{"formula": "Ag₂PdMo₂O₈", "sg": "No. 2", "xc": "ML-DFT-HSE06", "αel [Å³ per formula unit]": 24.4}
{"formula": "Cr₂MgO₆", "sg": "No. 2", "xc": "ML-DFT-HSE06", "αel [Å³ per formula unit]": 13.0}
{"formula": "Y2AlO3N", "sg": "P1", "xc": "ML-DFT-HSE06", "αel [Å³ per formula unit]": 10.8}
{"formula": "MnK₂P₂S₆", "sg": "No. 14", "xc": "ML-r²SCAN+rVV10 and HSE06", "αel [Å³ per formula unit]": 32.2}
{"formula": "Sr8P5Br", "sg": "I212121", "xc": "ML-DFT-HSE06", "αel [Å³ per formula unit]": 62.7}
{"formula": "In₄Al₂Mg₂Na₂BaSe₁₃", "sg": "No. 146", "xc": "ML-r²SCAN and r²SCAN+rVV10", "αel [Å³ per formula unit]": 81}
{"formula": "Bi₂Ca₃Ba₃As₂", "sg": "No. 59", "xc": "ML-r²SCAN and r²SCAN+rVV10", "αel [Å³ per formula unit]": 62.1}
{"formula": "NaMg₂BO₃F₂", "sg": "No. 5", "xc": "ML-DFT-HSE06", "αel [Å³ per formula unit]": 6.8}